| compound | space group | case | method | remark | result |
|---|---|---|---|---|---|
| interface between OsO2 and AlSb(110) | - | - | ML-DFT (r2SCAN) | - | interface energy per unit area -4.33 J/m2 |
| monoclinic Al2O3(100)/MnPt(001) stack | - | - | ML-r2SCAN+rVV10 | this method failed a lab check | W_sep 1.18 J/m2 |
| ZrGeTe3(011) surface | Fdd2 | from the bulk band edges | ML-DFT (r2SCAN) | - | ionization potential (IP) 4.97 eV |
| Al4Sr5TeO14 | P4/mnc | - | ML-hybrid DFT (HSE06) | - | enthalpy of formation -2.76 eV per atom |
| La0.7Er0.3O1.5–GaN interface | - | - | ML-r2SCAN with hybrid band edges | a learned potential made the glass; this method failed a lab check; 4f levels left out | conduction-edge offset (La0.7Er0.3O1.5 minus GaN) 1.61 eV |
| calcium iodate | P21/c | - | ML-DFT (r2SCAN) | without LO-TO splitting | top zone-centre optical mode 809 cm^-1 |
| Hf2Cu on CdS(10-10) | - | - | ML-DFT (r2SCAN) | - | interface energy per unit area -0.74 J/m2 |
| Mg2Rb3I2Br5 | I4/mmm | - | an ML model of an optimally tuned hybrid | - | estimated E_gap 5.65 eV |
| glassy Si0.65Al0.35O1.49N0.22 | - | - | ML-r2SCAN+rVV10 | a learned potential made the glass | formation energy per atom -2.73 eV per atom |
| BiSb2AsO6 | P-1 | - | ML-DFT (r2SCAN) | without LO-TO splitting | top zone-centre optical mode 781 cm^-1 |
| amorphous Ag76Zn16Ge4P4 oxide | - | - | ML-r2SCAN+rVV10 | a learned potential made the glass | formation energy per atom -0.88 eV per atom |
| CdMgGe2As4 | I-4 | point defect H_i | an ML model of the study of a defect (r2SCAN, against HSE06's band edges) | further charges may be stable | energy of formation of the defect with the Fermi energy at the gap centre, in the growth limit that favours it 1.44 eV |
| Pd7Ta3 | P-1 | - | ML-DFT (r2SCAN) | - | shear modulus G 72 GPa |
| hafnium | P63/mmc | Au at infinite dilution | ML-DFT (r2SCAN) | - | enthalpy of solution from the pure element -0.46 eV |
| Na7O6P | P21 | - | ML-DFT (r2SCAN) | - | B_0 49.6 GPa |
| Ta3YC4(010) surface | Cmmm | - | ML-DFT (r2SCAN) | - | E_vac − E_F 3.17 eV |
| ZnCl2(010)/Y2MoO6(100) heterojunction, fit 2 | - | - | ML-r2SCAN+rVV10 with HSE06 band edges | - | valence band offset of ZnCl2 with respect to Y2MoO6 -0.89 eV |
| In2Ca2Se5 | Pnma | - | ML-hybrid DFT (HSE06) | - | estimated E_gap 1.67 eV |
| NiCaF5 | C2/c | point defect V_Ca | ML-DD-RSH-CAM | further charges may be stable | (1+/0) CTL above the VBM 2.06 eV |
| In0.4375Ga0.5625As/Al0.0625Ga0.9375As0.8125P0.1875 on GaAs(110) | - | - | ML-HSE06 + spin-orbit coupling | this method failed a lab check | conduction band offset of Al0.0625Ga0.9375As0.8125P0.1875 with respect to In0.4375Ga0.5625As 0.37 eV |
| Zr(10-10) on a KLaTe2(10-14) substrate | - | - | ML-r2SCAN+rVV10 with HSE06 band edges | this method failed a lab check | Φ_Bn 0.32 eV |
| crystalline HfLuN2/Al2O3 stack, with 4.5 O/nm² at the interface | - | - | ML-DFT (r2SCAN) | a learned potential made the glass | unrelaxed work of separation 4.77 J/m2 |
| VTc(111) on a 4H SiC(0001)A substrate, fit 2 | - | - | ML-r2SCAN+rVV10 with HSE06 band edges | this method failed a lab check | Φ_Bn 1.48 eV |
| K2Pt(110)/rhombohedral Al2O3(01-12) stack | - | - | ML-r2SCAN+rVV10 | this method failed a lab check | W_sep 0.81 J/m2 |
| tin dioxide | P21/c | point defect O_i | ML-DD-RSH-CAM | further charges may be stable | (1+/0) CTL above the VBM 1.96 eV |
| Hf3MnRuAlO | F-43m | - | ML-DFT (r2SCAN) | - | estimated E_gap 0.00 eV |
| ReGaSi | P-62m | - | ML-DFT (r2SCAN) | - | resistivity ρ at 300 K 60 micro-ohm cm |
| crystalline Zr3Ni/ZrO2 stack | - | - | ML-DFT (r2SCAN) | a learned potential made the glass | unrelaxed work of separation 4.23 J/m2 |
| glassy Ga28As24Sb23Se25 (at.%) | - | - | ML-hybrid DFT (HSE06) | a learned potential made the glass | estimated energy gap excluding band tails 1.69 eV |
| Pmn21 Cu2ZnSiS4(010) on Fm-3m CaS(100), fit 2 | - | - | ML-r2SCAN+rVV10 | this method failed a lab check | W_sep 0.47 J/m2 |
| BaMnRhO6 | P312 | at 300 K | ML-DFT (r2SCAN) | - | κ_L (isotopically pure) 5.5 W m⁻¹ K⁻¹ |
| tetragonal YSi2(001)/TiGe2(010) stack | - | - | ML-r2SCAN+rVV10 | this method failed a lab check | W_sep 2.02 J/m2 |